Compound	Space group	System	Method	Result
CoZnAuSiTe4	P-1	-	ML-r2SCAN+rVV10	directionally averaged lattice thermal conductivity κ_l at 300 K for a monoisotopic composition (Peierls–Boltzmann equation, r2SCAN) 0.97 W/m·K
NdScBr3	C2/m	-	ML-r2SCAN+rVV10	directionally averaged lattice thermal conductivity κ_l at 300 K for a monoisotopic composition (Peierls–Boltzmann equation, r2SCAN) 2.78 W/m·K
Ba6Li4Bi4Mo3O23	C2/c	at 300 K	ML-r2SCAN	isotope-pure lattice thermal conductivity (LTC) 0.99 W/m·K
FeBeSi	I4mm	-	ML-r2SCAN	directionally averaged lattice thermal conductivity κ_l at 300 K for a monoisotopic composition (Peierls–Boltzmann equation, r2SCAN) 43 W/m·K
CdBe2S3	Fdd2	-	ML-r2SCAN	directionally averaged lattice thermal conductivity κ_l at 300 K for a monoisotopic composition (Peierls–Boltzmann equation, r2SCAN) 8.8 W/m·K
Tl3Sc5O12	P1	temperature: 300	ML-r2SCAN	directionally averaged lattice thermal conductivity κ_l at 300 K for a monoisotopic composition (Peierls–Boltzmann equation, r2SCAN) 3.23 W/m·K
U3Cd9H14C17O19	P4/nmm	at 300 K	ML-r2SCAN	isotope-pure lattice thermal conductivity (LTC) 1.90 W/m·K
CsCu2VS4	Ama2	-	ML-r2SCAN	directionally averaged lattice thermal conductivity κ_l at 300 K for a monoisotopic composition (Peierls–Boltzmann equation, r2SCAN) 1.10 W/m·K
Zr2TiO6	P42/mnm	at 300 K	ML-r2SCAN	isotope-pure lattice thermal conductivity (LTC) 4.7 W/m·K
CaAgBiS3	P21/m	at 300 K	ML-r2SCAN	isotope-pure lattice thermal conductivity (LTC) 0.92 W/m·K
Ca5Yb4Si4Ru2Br2O23	P63/mmc	at 300 K	ML-r2SCAN	isotope-pure lattice thermal conductivity (LTC) 1.86 W/m·K
Sr3Ca2Mg10O15	Cmc21	temperature: 300	ML-r2SCAN	directionally averaged lattice thermal conductivity κ_l at 300 K for a monoisotopic composition (Peierls–Boltzmann equation, r2SCAN) 4.4 W/m·K
AuVSiS4	I-4	temperature: 300	ML-r2SCAN+rVV10	directionally averaged lattice thermal conductivity κ_l at 300 K for a monoisotopic composition (Peierls–Boltzmann equation, r2SCAN) 0.97 W/m·K
Ca2As3	P2/c	temperature: 300	ML-r2SCAN+rVV10	directionally averaged lattice thermal conductivity κ_l at 300 K for a monoisotopic composition (Peierls–Boltzmann equation, r2SCAN) 2.69 W/m·K
double perovskite strontium aluminum niobate	-	at 300 K	ML-r2SCAN	isotope-pure lattice thermal conductivity (LTC) 8.9 W/m·K
Cs3GeTeS3	C2/m	-	ML-r2SCAN	directionally averaged lattice thermal conductivity κ_l at 300 K for a monoisotopic composition (Peierls–Boltzmann equation, r2SCAN) 0.35 W/m·K
Mg2SiTeSe5	P1	-	ML-r2SCAN+rVV10	directionally averaged lattice thermal conductivity κ_l at 300 K for a monoisotopic composition (Peierls–Boltzmann equation, r2SCAN) 2.09 W/m·K
AlGaTe3	Pmm2	temperature: 300	ML-r2SCAN	directionally averaged lattice thermal conductivity κ_l at 300 K for a monoisotopic composition (Peierls–Boltzmann equation, r2SCAN) 4.7 W/m·K
Ba4Ca2Ti9O24	C2/m	temperature: 300	ML-r2SCAN	directionally averaged lattice thermal conductivity κ_l at 300 K for a monoisotopic composition (Peierls–Boltzmann equation, r2SCAN) 2.61 W/m·K
Ba6YZn6As9	P-43m	-	ML-r2SCAN	directionally averaged lattice thermal conductivity κ_l at 300 K for a monoisotopic composition (Peierls–Boltzmann equation, r2SCAN) 1.25 W/m·K
BaMoOF4	Pbcm	at 300 K	ML-r2SCAN+U	isotope-pure lattice thermal conductivity (LTC) 1.71 W/m·K
LiLaO2	P21/c	at 300 K	ML-r2SCAN	isotope-pure lattice thermal conductivity (LTC) 2.50 W/m·K
Sr3NbPO11	Cc	-	ML-r2SCAN	directionally averaged lattice thermal conductivity κ_l at 300 K for a monoisotopic composition (Peierls–Boltzmann equation, r2SCAN) 0.97 W/m·K
La2Sn8Po7Ge7O47	C2/c	at 300 K	ML-r2SCAN	isotope-pure lattice thermal conductivity (LTC) 2.72 W/m·K